Predictions of a model fitted to DFT for materials that may not exist.

With ML-r2SCAN, we obtain for ScB (Pnma) a resistivity times mean free path of 20 ×10⁻¹⁶ Ω m².
Calculations on Y₈As₃Te₄Se (P3m1, #156) with ML-r2SCAN+rVV10 yield a resistivity times mean free path of 30 ×10⁻¹⁶ Ω m².
Calculations on Y₅Rh₂Ag intermetallic (I4/mcm, #140) with ML-r2SCAN yield a resistivity times mean free path of 28 ×10⁻¹⁶ Ω m².
With ML-r2SCAN, we obtain for the calcium palladium silicide Ca₃Pd₇Si₂ (Cmmm, #65) a resistivity times mean free path of 20 ×10⁻¹⁶ Ω m².
With ML-r2SCAN, we obtain for MnRh₃Sn₂ intermetallic (Cmmm, #65) a resistivity times mean free path of 22 ×10⁻¹⁶ Ω m².
Calculations on Y₄Mg₂Sn₂Ru₂Pt (Pmm2, #25) with ML-r2SCAN yield a resistivity times mean free path of 22 ×10⁻¹⁶ Ω m².
Calculations on the iridium vanadium oxide Ir₂VO₇ (P1, #1) with ML-r2SCAN+U yield a resistivity times mean free path of 52 ×10⁻¹⁶ Ω m².
Calculations on UNb₂Sn₃Rh₆ intermetallic (Pmmm, #47) with ML-r2SCAN yield a resistivity times mean free path of 23 ×10⁻¹⁶ Ω m².
Calculations on Sc₄Pd₄Ni₅ intermetallic (I4/m, #87) with ML-r2SCAN yield a resistivity times mean free path of 19 ×10⁻¹⁶ Ω m².
With ML-r2SCAN, we obtain for Nd₃Y₄Ag₄ intermetallic (Immm, #71) a resistivity times mean free path of 25 ×10⁻¹⁶ Ω m².
Calculations on the magnesium indium silicide Mg₃InSi₂ (P4/mmm, #123) with ML-r2SCAN yield a resistivity times mean free path of 10 ×10⁻¹⁶ Ω m².
With ML-r2SCAN, we obtain for BaMgCu2In2 (P-3m1) a resistivity times mean free path of 16 ×10⁻¹⁶ Ω m².